Surrogate-model predictions for materials that may not exist:

crystal  method  remark  predicted optical band gap Eg from the Tauc plot [eV]
a-Al-Te-O (cation ratio Al:Te = 95:5)  ML-r²SCAN with HSE06's shift  a learned potential made the glass; this method failed a lab check  5.0
amorphous Sb70W19Sc7Sn4 oxide  ML-r²SCAN with HSE06's shift  a learned potential made the glass; this method failed a lab check  3.6
amorphous silicon zirconium lanthanum aluminum oxide (Si0.43Zr0.29La0.16Al0.12O1.86)  ML-r²SCAN with HSE06's shift  a learned potential made the glass; this method failed a lab check  5.8
amorphous Zr63La37 oxide  ML-r²SCAN with HSE06's shift  a learned potential made the glass; this method failed a lab check  5.2
a-S-As-Ag (11 at.% As and 9 at.% Ag, balance S)  ML-r²SCAN with HSE06's shift  a learned potential made the glass; this method failed a lab check  1.6
amorphous silicon sodium germanium barium oxide (Si0.39Na0.37Ge0.12Ba0.12O1.325)  ML-r²SCAN with HSE06's shift  a learned potential made the glass; this method failed a lab check  5.2
amorphous Hf58Cu42 oxide  ML-r²SCAN with HSE06's shift  a learned potential made the glass; this method failed a lab check  4.1
amorphous B66Mg19Si15 oxide  ML-r²SCAN with HSE06's shift  a learned potential made the glass; this method failed a lab check  7.2
amorphous silicon gallium tungsten bismuth oxide (Si0.49Ga0.2W0.18Bi0.13O2.015)  ML-r²SCAN with HSE06's shift  a learned potential made the glass; this method failed a lab check  4.4
a-Te-Se-As (17 at.% Se and 11 at.% As, balance Te)  ML-r²SCAN with HSE06's shift  a learned potential made the glass; this method failed a lab check  0.6
a-S-As-Fe (25 at.% As and 21 at.% Fe, balance S)  ML-r²SCAN with HSE06's shift  a learned potential made the glass; this method failed a lab check  1.9
a-TiBSiBaON (20.3 at.% Ti, 9.4 at.% B, 7.4 at.% Si, 1.9 at.% Ba, 40.3 at.% O and 20.7 at.% N)  ML-r²SCAN with HSE06's shift  a learned potential made the glass; this method failed a lab check  3.4
a-Se-Te-Ge (18 at.% Te and 14 at.% Ge, balance Se)  ML-r²SCAN with HSE06's shift  a learned potential made the glass; this method failed a lab check  1.2
a-AlScON (28.7 at.% Al, 12.3 at.% Sc, 53.6 at.% O and 5.3 at.% N)  ML-r²SCAN with HSE06's shift  a learned potential made the glass; this method failed a lab check  5.1
a-AlSiZrON (24.7 at.% Al, 8.5 at.% Si, 7.3 at.% Zr, 41 at.% O and 18.4 at.% N)  ML-r²SCAN with HSE06's shift  a learned potential made the glass; this method failed a lab check  4.2
amorphous In68Ba32 oxide  ML-r²SCAN with HSE06's shift  a learned potential made the glass; this method failed a lab check  2.5